Surrogate-model predictions

We ran estimated HSE06 on a vacancy of Ge next to interstitial Na in germanium and found that its complex binding energy with E_F at the conduction band's bottom is 1.51 eV.
When a missing Zr atom next to an extra, interstitial Ni atom in monoclinic ZrO2 is calculated with ML-HSE06 (remark: shallow levels aren't counted), the -3/-4 charge-state transition energy above the VBM is 4.39 eV.
We ran estimated HSE06 on the Te_O-H_i complex in Hf0.5Zr0.5O2 in hafnia's polar orthorhombic form, with Hf and Zr in alternate (001) planes (remark: shallow levels aren't counted) and found that its ε(+7/+5) referenced to the valence band edge is 0.78 eV.
We ran ML-estimated HSE06 on the nearest-neighbour pair of the Ni interstitial and an extra Cr atom between lattice sites in zinc-blende SiC and found that its energy released by the reaction Cr_i(0) + Ni_i(0) → Cr_i–Ni_i(0) is 0.76 eV.
When a single B atom replacing Ga adjacent to substitutional Li on the Ga site in zinc-blende GaAs is calculated with surrogate HSE06, the pair binding energy at total charge -1 is 0.14 eV.
When substitutional iodine on the nitrogen sublattice paired with yttrium substituting for gallium in wurtzite GaN in P63mc is calculated with surrogate HSE06, the binding energy with pair and constituents neutral is 0.17 eV.
When the Li_i-Si_i complex in silicon is calculated with estimated HSE06 (remark: shallow levels aren't counted), the E(+1/0) − E_VBM is 0.6 eV.
When As on Hf's site next to Ta on Hf's site in HfO2 in Pca21 is calculated with surrogate HSE06, the stabilization energy of the pair in As_Hf(-3) + Ta_Hf(-5) → As_Hf–Ta_Hf(-8) is -0.94 eV.
We ran surrogate HSE06 on the Lu_Al-C_i complex in alpha-Al2O3 in R-3c and found that its binding energy of the complex formed via Lu_Al(0) + C_i(+1) → Lu_Al–C_i(+1) is 0.35 eV.
We ran ML-HSE06 on a single Cl interstitial paired with Ge at a site normally held by Hf at nearest-neighbour distance in hafnon, HfSiO4 (remark: shallow levels aren't counted) and found that its transition level above valence band (+2/+1) is 0.69 eV.
We ran estimated r2SCAN on As_O bound to a nearest-neighbour O vacancy with charge -1 in β-Ga2O3 and found that its rate-limiting migration barrier is 3.6 eV.
We ran surrogate HSE06 on Te on O's site next to a vacancy of N in sinoite (Si2N2O) (remark: shallow levels aren't counted) and found that its transition level above valence band (+2/+1) is 0.6 eV.
We ran surrogate HSE06 on the first-neighbour pair formed by substitutional Ge on the Si site and Ga at a site normally held by Si in β-Si3N4 in P63/m and found that its E_B (neutral) is -0.02 eV.
When a complex of C substituting for N and Zr substituting for B at nearest-neighbour separation in c-BN is calculated with estimated HSE06 (remark: shallow levels aren't counted), the (0/-1) level measured from the valence band maximum is 5.63 eV.
We ran surrogate HSE06 on the 1NN complex of interstitial Mn with substitutional C on the La site in hexagonal La2O3 (remark: shallow levels aren't counted) and found that its E_C − ε(+2/+1) is 1.74 eV.
We ran surrogate HSE06 on Cd on W's site next to interstitial Cu in bulk 2H-WSe2 (remark: shallow levels aren't counted) and found that its transition level above valence band (+1/0) is 0.01 eV.
When the F_P-Nb_In complex in cubic InP in F-43m is calculated with ML-predicted HSE06, the binding energy (positive if they attract) (F_P(0) + Nb_In(0) → F_P–Nb_In(0)) is 0.86 eV.
We ran estimated HSE06 on the Li_i-Ni_i complex in wurtzite ZnO in P63mc and found that its binding energy of the complex formed via Li_i(+1) + Ni_i(+1) → Li_i–Ni_i(+2) is -0.41 eV.
We ran ML-estimated HSE06 on a nearest-neighbor pair of a P_C substitution and substitutional Co on the C sublattice in cubic diamond (C) and found that its fixed-charge binding energy for Co_C(-1) + P_C(+1) → Co_C–P_C(0) is 0.78 eV.
We ran ML-HSE06 on substitutional B on the Al sublattice next to Mn in place of one Al atom in wurtzite AlN (remark: shallow levels aren't counted) and found that its E(+2/+1) − E_VBM is 0.84 eV.
When W on the Zn site paired with a Zn vacancy in the 0 charge state in ZnSe in F-43m (zinc-blende) is calculated with ML-predicted r2SCAN, the kinetic barrier to long-range diffusion is 1.92 eV.
When Ge at a site normally held by In and an interstitial Fe atom on neighbouring sites in crystalline InGaZnO4, with Ga and Zn ordered in rows is calculated with ML-HSE06, the binding energy (Fermi level at the conduction band's bottom) is 0.2 eV.
When a nearest-neighbor pair of a missing O atom and Ca substituting for Cu in cuprite Cu2O is calculated with ML-HSE06, the binding energy with pair and constituents neutral is 0.07 eV.
When a nearest-neighbor pair of a Be interstitial and a Be atom at an interstitial site in zinc-blende SiGe in F-43m (an ordered alloy) is calculated with ML-HSE06, the reaction energy gain for Be_i(0) + Be_i(0) → Be_i–Be_i(0) is 0.81 eV.